Estimated by a model fitted to DFT

1. triclinic HZO (101) [baddeleyite (-101)] grown on orthorhombic dicalcium silicate (100): ML-predicted r2SCAN+rVV10 work of separation 2.15 J/m2
2. cubic trichromium silicide (100) grown on hexagonal Ti2GaN (0001): ML-predicted r2SCAN+rVV10 work of separation 4.98 J/m2
3. tetragonal zirconium silicon sulfide (001) grown on trigonal BaMg2Bi2 (0001): ML-predicted r2SCAN+rVV10 (remark: this method failed a lab check: work of separation) work of separation 0.47 J/m2
4. rhombohedral diyttrium carbide (0001) grown on cubic platinum diphosphide (100): ML-predicted r2SCAN+rVV10 (remark: this method failed a lab check: work of separation) work of separation 3.35 J/m2
5. rhombohedral bismuth telluride (0001) grown on rhombohedral NaErS2 (0001): ML-predicted r2SCAN+rVV10 work of separation 0.26 J/m2
6. silver (001) in contact with strontium fluoride (110) (fluorite type): ML-predicted r2SCAN+rVV10 (remark: this method failed a lab check: a work of adhesion's change between two substrates) work of separation 0.46 J/m2
7. Pm-3m SrTl(110) on P3121 BaZnO2(01-12): ML-predicted r2SCAN+rVV10 (remark: this method failed a lab check: work of separation) work of separation 1.42 J/m2
8. R-3m Ti5Al2C3(0001) on Pnma LaGaO3(100): ML-predicted r2SCAN+rVV10 (remark: this method failed a lab check: work of separation) work of separation 3.62 J/m2
9. cubic cobalt monosilicide (110) grown on cubic thorium (111): ML-predicted r2SCAN+rVV10 work of separation 3.38 J/m2
10. trigonal Zr5Te6 (11-20) grown on cubic MgCu2 (110): ML-predicted r2SCAN+rVV10 work of separation 1.96 J/m2
11. orthorhombic CsS (010) grown on trigonal lanthanum oxide (0001): ML-predicted r2SCAN+rVV10 work of separation 0.45 J/m2
12. triclinic In4Sn3O12 (001) grown on cubic LuNiSb (110): ML-predicted r2SCAN+rVV10 work of separation 2.32 J/m2
13. orthorhombic V6Si5 (010) grown on hexagonal tantalum disilicide (10-11): ML-predicted r2SCAN+rVV10 work of separation 4.03 J/m2
14. Pm-3m YbIn(110) on Cmc21 Ca3Ti2O7(100): ML-predicted r2SCAN+rVV10 (remark: this method failed a lab check: work of separation) work of separation 1.06 J/m2
15. P42/mnm SnO2(110) on I4/mmm CaO2(001): ML-predicted r2SCAN+rVV10 work of separation 0.81 J/m2
16. cubic actinium dihydride (110) grown on hexagonal zirconium monotelluride (10-11): ML-predicted r2SCAN+rVV10 work of separation 1.39 J/m2
17. hexagonal osmium (0001) grown on tetragonal indium (001): ML-predicted r2SCAN+rVV10 work of separation 2.89 J/m2
18. orthorhombic lanthanum indate (001) grown on orthorhombic lanthanum yttrium oxide (100): ML-predicted r2SCAN+rVV10 work of separation 2.44 J/m2
19. hexagonal YCu5 (10-10) grown on orthorhombic tantalum(V) nitride (001): ML-predicted r2SCAN+rVV10 (remark: this method failed a lab check: work of separation) work of separation 2.99 J/m2
20. hexagonal lanthanum (0001) grown on hexagonal hafnium (10-11): ML-predicted r2SCAN+rVV10 work of separation 2.5 J/m2
21. copper (001) in contact with carbon (0001) (graphite structure): ML-predicted r2SCAN+rVV10 (remark: this method failed its lab check) work of separation 0.46 J/m2
22. I4/m Ti5Se4(100) on F-43m SiGe(110): ML-predicted r2SCAN+rVV10 (remark: this method failed a lab check: work of separation) work of separation 1.2 J/m2
23. Pm-3m YZn(100) on I-43d Sc4C3(100): ML-predicted r2SCAN+rVV10 (remark: this method failed a lab check: work of separation) work of separation 2.38 J/m2
24. P63/mmc Ho(0001) on P21/m MoTe2(001): ML-predicted r2SCAN+rVV10 work of separation 1.98 J/m2
25. hexagonal zirconium diboride (11-20) grown on tetragonal iridium oxide (101): ML-predicted r2SCAN+rVV10 work of separation 4.18 J/m2
26. orthorhombic Y3Ge5 (001) grown on cubic HfW2 (100): ML-predicted r2SCAN+rVV10 work of separation 3.72 J/m2
27. Im-3m W(111) on F-43m ZnS(100): ML-predicted r2SCAN+rVV10 (remark: this method failed a lab check: work of separation) work of separation 2.25 J/m2
28. tetragonal cadmium tin arsenide (110) grown on cubic indium arsenide (110): ML-predicted r2SCAN+rVV10 work of separation 1.34 J/m2
29. monoclinic tantalum triselenide (10-1) grown on tetragonal zinc cyanamide (110): ML-predicted r2SCAN+rVV10 (remark: this method failed a lab check: work of separation) work of separation 0.27 J/m2
30. Fd-3m C(111) on R-3 ZnGeO3(0001): ML-predicted r2SCAN+rVV10 work of separation 0.7 J/m2
31. iron (110) in contact with Ta-terminated ditantalum nitride (10−11) (ε-Fe2N type): ML-predicted r2SCAN+rVV10 (remark: this method has passed no lab check, and failed one on pairs that react) work of separation 4.91 J/m2
32. cubic LuPd (111) grown on cubic SiC2N4 (111): ML-predicted r2SCAN+rVV10 (remark: this method failed a lab check: work of separation) work of separation 1.79 J/m2